Estimates from a network trained on simulations for known or invented materials (not simulated directly):

[ML-r²SCAN] Ta2Cr4Si5 in Ibam: bulk modulus = 163 GPa
[ML-r2SCAN+rVV10] CuSnTe3 in Pma2: bulk modulus = 30 GPa
[ML-r²SCAN] Hf1 Sb2 W1 in No. 148: bulk modulus = 107 GPa
[ML-r²SCAN] Fe5 Ga1 Ni2 in No. 139: bulk modulus = 174 GPa
[ML-r²SCAN] Li7 Mg3 N7 Nb1 Y1 in No. 79: bulk modulus = 107 GPa
[ML-r²SCAN] Ru1 Sc4 Si4 in No. 12: bulk modulus = 119 GPa
[ML-r²SCAN] Os2 Ru3 Si1 in No. 194: bulk modulus = 332 GPa
[ML-r²SCAN] Zr2V2SiCo in Amm2: bulk modulus = 147 GPa
[ML-r²SCAN] Au1 Cu3 In8 La12 Se32 in No. 156: bulk modulus = 52 GPa
[ML-r²SCAN] NaC2O3N2H3 in No. 11: bulk modulus = 31 GPa
[ML-r²SCAN] N18 Ta2 Th3 V4 Zr3 in No. 2: bulk modulus = 177 GPa
[ML-r²SCAN] Sc3PtCu2 in P3m1: bulk modulus = 104 GPa
[ML-r²SCAN] Mo2 O12 Sn7 Sr21 in No. 75: bulk modulus = 55 GPa
[ML-r²SCAN] Cr1 Rh9 Sc2 in No. 123: bulk modulus = 212 GPa
[ML-r²SCAN] Nb4 Pd1 in No. 12: bulk modulus = 185 GPa
[ML-r²SCAN] ordered Cd0.25Zn0.75O in No. 156: bulk modulus = 134 GPa